Estimates, from a fitted model

# ML-estimated a lattice parameter [ångströms]; ML-estimated melting temperature [K]; ML-estimated total thermal conductivity [W/m·K]
Ta6Si2B0.6O0.4 (P-62m, #189) is 6.94, 2700, 17
intermetallic Gd0.3Y0.7NiMg (P-62m, #189) is 8.14, 1100, 15
CdTi2CrS6 (cadmium titanium chromium sulfide) (R-3, #148) is 6.73, 1400, 1.3
GaAs0.8Bi0.2 (F-43m) is 6.007, 1100, 6.8
intermetallic YbCd1.58Fe2Pd18.42 (Fd-3m, #227) is 7.32, 1500, 26
RhAsS (P213) is 5.752, 1600, 14
Cr0.94Co0.06I3 (chromium cobalt iodide) (R-3, #148) is 7.95, 800, 1.0
CeMnSi4 (cerium manganese silicide) (F-43m, #216) is 7.21, 1500, 4.2
Cs3ScGe2O7 (P6_3/mmc, #194) is 7.02, 1500, 1.3
TiNi0.97Ir0.03 (P4/nmm) is 3.619, 1500, 14
Sr2CaN2 (strontium calcium nitride) (I4/mmm, #139) is 4.130, 1500, 2.4
Mn1.5O1.5CoN0.74 (Pm-3m, #221) is 3.786, 1500, 6.1
Hf3Sn2K (Fm-3m) is 6.44, 1800, 7.8
CaMgF4 (calcium magnesium fluoride) (I4/mcm, #140) is 5.195, 1300, 4.8
Fe5AsB2 (I4/mcm, #140) is 5.867, 1600, 11
Ce3Ag0.2511Tl0.5589SnS7 (P6_3, #173) is 11.36, 1600, 0.78